| crystal | theory | density (d) [g cm⁻³] |
|---|---|---|
| a-Al0.35Si0.32Mg0.17Sr0.16O1.49 | an ML model of a learned potential | 2.99 |
| a-As0.36Ga0.22Te0.22Si0.2 | an ML model of a learned potential | 4.60 |
| a-Al0.51Si0.26Ta0.23O1.86 | an ML model of a learned potential | 3.90 |
| amorphous Si55La45 oxide | an ML model of a learned potential | 4.31 |
| amorphous silicon tantalum oxynitride (Si0.56Ta0.44O2.058N0.108) | an ML model of a learned potential | 4.34 |
| a-Y0.45Al0.32Si0.12Ti0.11O1.61 | an ML model of a learned potential | 4.09 |
| amorphous Si49Ru32Ta19 oxide | an ML model of a learned potential | 3.76 |
| a-(SiO2)0.889(La2O3)0.078(Al2O3)0.033 | an ML model of a learned potential | 2.79 |
| a-Si0.49La0.47Y0.04O1.75 | an ML model of a learned potential | 4.54 |
| amorphous silicon aluminum oxynitride (Si0.52Al0.48O0.974N0.524) | an ML model of a learned potential | 2.79 |
| a-Te0.57Si0.3S0.13 | an ML model of a learned potential | 3.89 |
| a-Te0.61Ge0.3As0.09 | an ML model of a learned potential | 5.27 |
| a-Al0.53Si0.41La0.06O1.71 | an ML model of a learned potential | 2.82 |
| amorphous silicon yttrium oxynitride (Si0.63Y0.37O0.926N0.592) | an ML model of a learned potential | 3.77 |
| amorphous Si31Sc28Ta26Ti15 oxide | an ML model of a learned potential | 4.35 |
| amorphous Sb11Si8Se81 | an ML model of a learned potential | 4.21 |
| a-S0.5As0.31Ge0.19 | an ML model of a learned potential | 3.16 |
| a-Ge0.49Se0.36As0.15 | an ML model of a learned potential | 4.71 |
| amorphous silicon magnesium oxynitride (Si0.89Mg0.11O1.672N0.145) | an ML model of a learned potential | 2.34 |
| amorphous Si86Ti8Fe6 oxide | an ML model of a learned potential | 2.28 |
| amorphous Sb30Ge22As6S42 | an ML model of a learned potential | 4.25 |
| amorphous Si62Ta38 oxynitride with 18% N | an ML model of a learned potential | 4.32 |
| amorphous silicon magnesium oxynitride (Si0.91Mg0.09O1.77N0.093) | an ML model of a learned potential | 2.30 |
| amorphous silicon tantalum oxynitride (Si0.72Ta0.28O1.777N0.242) | an ML model of a learned potential | 3.72 |